Task: estimate the ML-DFT-r2SCAN result for the interface between largely disordered BeHf and ZrO2 (remark: a learned potential made the glass; this method failed a lab check).
Answer: metal gate effective work function 3.61 eV